Values estimated by a neural network for materials that may not exist (not simulated directly).

In(101) deposited on N-terminated ε-Fe2N-structured Ta2N(−12−11); ML-r²SCAN+rVV10 (remark: this method failed a lab check); work of interfacial separation per unit area 1.9 J m-2
AgMg(110) deposited on Ga2O3(100) (β-gallia type); ML-r²SCAN+rVV10 (remark: this method failed a lab check); work of interfacial separation per unit area 1.0 J m-2
AgMg(110) on ZrSiO4(100) (zircon structure); ML-r²SCAN+rVV10 (remark: this method failed a lab check); work of interfacial separation per unit area 1.0 J m-2
Pt3Sn(111) deposited on M′-fergusonite-structured YTaO4(−111); ML-r²SCAN+rVV10 (remark: this method failed a lab check); work of interfacial separation per unit area 0.9 J m-2
K(110) on HfO2(001) (tetragonal zirconia structure); ML-r²SCAN+rVV10 (remark: this method failed a lab check); work of interfacial separation per unit area 0.5 J m-2
Zn(0001) on Nb2C(01−12) (anti-CdI2 structure); ML-r²SCAN+rVV10 (remark: this method failed a lab check); work of interfacial separation per unit area 2.9 J m-2
Pt(001) deposited on bixbyite-structured Y2O3(110); ML-r²SCAN+rVV10 (remark: this method failed a lab check); work of interfacial separation per unit area 1.8 J m-2
Pt(001) on Si-ended CoSi(111) (FeSi structure); ML-r²SCAN+rVV10 (remark: this method failed a lab check); work of interfacial separation per unit area 4.3 J m-2
Sn(100) deposited on orthorhombic perovskite-structured LaInO3(001); ML-r²SCAN+rVV10 (remark: this method failed a lab check); work of interfacial separation per unit area 1.0 J m-2
Sb(0001) on Ga-ended Ti2GaC(0001) (211 MAX structure); ML-r²SCAN+rVV10 (remark: this method failed a lab check); work of interfacial separation per unit area 0.8 J m-2
Cu3Au(111) deposited on MnP-structured PtSi(111); ML-r²SCAN+rVV10 (remark: this method failed a lab check); work of interfacial separation per unit area 2.6 J m-2
Au(111) deposited on M′-fergusonite-structured YTaO4(−111); ML-r²SCAN+rVV10 (remark: this method failed a lab check); work of interfacial separation per unit area 0.6 J m-2
Cu3Au(111) deposited on antifluorite-structured Na2O(111); ML-r²SCAN+rVV10 (remark: this method failed a lab check); work of interfacial separation per unit area 0.6 J m-2
Ir(001) deposited on Al-terminated 211 MAX-structured Ti2AlC(0001); ML-r²SCAN+rVV10 (remark: this method failed a lab check); work of interfacial separation per unit area 5.5 J m-2
Cu(001) deposited on TiAl-terminated antiperovskite-structured Ti3AlN(111); ML-r²SCAN+rVV10 (remark: this method failed a lab check); work of interfacial separation per unit area 4.1 J m-2
Ba(110) deposited on rutile-structured OsO2(110); ML-r²SCAN+rVV10 (remark: this method failed a lab check); work of interfacial separation per unit area 3.2 J m-2